Properties predicted by machine learning for known or invented materials

Crystal	Space group	System	Theory	Result
Th2Au3	Cmcm, #63	(010)-oriented surface	ML-r²SCAN	*OH adsorption energy ΔE from r2SCAN -2.0 eV
HfTi2TaN4	C2/m, #12	(131)-oriented surface	ML-RPBE	DFT (RPBE) adsorption energy for O* -1.2 eV